# Neural-network predictions for materials that may not exist (not simulated directly)

ML-DFT (r2SCAN) gives a-Se67Ge17Sb16 (remark: a learned potential made the glass) a DC dielectric constant of 13.
ML-DFT (r2SCAN) gives a-TiO2-ZrO2-Al2O3 (molar ratio 64.1:27.2:8.7) (remark: a learned potential made the glass) a DC dielectric constant of 24.
ML-DFT (r2SCAN) gives amorphous Cu87Li13 oxide (remark: a learned potential made the glass) a DC dielectric constant of 13.
ML-DFT (r2SCAN) predicts that a-HfO2-La2O3-SrO (molar ratio 79.6:10.5:9.9) (remark: a learned potential made the glass) has a DC dielectric constant of 19.
ML-DFT (r2SCAN) gives a-ZrO2-HfO2-Ta2O5 (molar ratio 49:46.9:4.2) (remark: a learned potential made the glass) a DC dielectric constant of 22.
ML-DFT (r2SCAN) predicts that amorphous Ge56Sb5Se22Te17 (remark: a learned potential made the glass) has a DC dielectric constant of 26.
ML-DFT (r2SCAN) predicts that a-Se44Ge40Te10Co6 (remark: a learned potential made the glass) has a DC dielectric constant of 17.
ML-DFT (r2SCAN) gives a-Ge59Si41 (remark: a learned potential made the glass) a DC dielectric constant of 18.
ML-DFT (r2SCAN) gives a-Se49Ag39As12 (remark: a learned potential made the glass) a DC dielectric constant of 20.
ML-DFT (r2SCAN) predicts that a-TiO2-SiO2 (27 mol% SiO2, balance TiO2) (remark: a learned potential made the glass) has a DC dielectric constant of 17.
ML-DFT (r2SCAN) predicts that a-TiO2-HfO2-ZnO (molar ratio 79:11:10) (remark: a learned potential made the glass) has a DC dielectric constant of 29.
ML-DFT (r2SCAN) gives amorphous B38Al23Ta20Cu19 oxide (remark: a learned potential made the glass) a DC dielectric constant of 9.
ML-DFT (r2SCAN) gives a-SiO2-HfO2-K2O (molar ratio 77.9:19.5:2.6) (remark: a learned potential made the glass) a DC dielectric constant of 5.6.
ML-DFT (r2SCAN) predicts that amorphous Ge63In37 oxide (remark: a learned potential made the glass) has a DC dielectric constant of 11.
ML-DFT (r2SCAN) gives a-ZrO2-La2O3 (molar ratio 83:17) (remark: a learned potential made the glass) a DC dielectric constant of 24.
ML-DFT (r2SCAN) predicts that a-HfO2-Y2O3-ZrO2-SiO2 (molar ratio 71:7.5:12.9:8.6) (remark: a learned potential made the glass) has a DC dielectric constant of 18.
ML-DFT (r2SCAN) gives amorphous Te60Bi36Al4 oxide (remark: a learned potential made the glass) a DC dielectric constant of 23.
ML-DFT (r2SCAN) predicts that amorphous Si22Nb21H35N22 at 2.500 g/cm³ (remark: a learned potential made the glass) has a DC dielectric constant of 13.
ML-DFT (r2SCAN) gives amorphous Si60B25Al15 oxide (remark: a learned potential made the glass) a DC dielectric constant of 4.0.
ML-DFT (r2SCAN) gives amorphous Si48Sn43In9 oxide (remark: a learned potential made the glass) a DC dielectric constant of 9.
ML-DFT (r2SCAN) predicts that a-Se52Sb25Sn12Ge11 (remark: a learned potential made the glass) has a DC dielectric constant of 30.
ML-DFT (r2SCAN) predicts that a-HfO2-Nb2O5-Al2O3 (molar ratio 60.1:25.2:14.7) (remark: a learned potential made the glass) has a DC dielectric constant of 18.
ML-DFT (r2SCAN) predicts that amorphous Hf62Ta36Si2 oxide (remark: a learned potential made the glass) has a DC dielectric constant of 18.
ML-DFT (r2SCAN) gives a-SiO2-GeO2-La2O3 (molar ratio 64.2:32.1:3.6) (remark: a learned potential made the glass) a DC dielectric constant of 5.4.
ML-DFT (r2SCAN) predicts that a-S42Pb39In19 (remark: a learned potential made the glass) has a DC dielectric constant of 26.
ML-DFT (r2SCAN) predicts that a-SiO2-HfO2-B2O3 (molar ratio 56.9:41.6:1.5) (remark: a learned potential made the glass) has a DC dielectric constant of 8.
ML-DFT (r2SCAN) gives amorphous Mo63Zr37 oxide (remark: a learned potential made the glass) a DC dielectric constant of 15.
ML-DFT (r2SCAN) predicts that amorphous B46Si31Al23 oxynitride with 14% N (remark: a learned potential made the glass) has a DC dielectric constant of 4.7.
ML-DFT (r2SCAN) gives amorphous Zn55Sn31S14 oxide (remark: a learned potential made the glass) a DC dielectric constant of 13.
ML-DFT (r2SCAN) gives a-SnO2-GeO2-ZnO (molar ratio 66:24:10) (remark: a learned potential made the glass) a DC dielectric constant of 13.
ML-DFT (r2SCAN) predicts that amorphous Si25In25Te50 (remark: a learned potential made the glass) has a DC dielectric constant of 19.
ML-DFT (r2SCAN) gives amorphous Si47Y30Ba23 oxynitride with 32% N (remark: a learned potential made the glass) a DC dielectric constant of 13.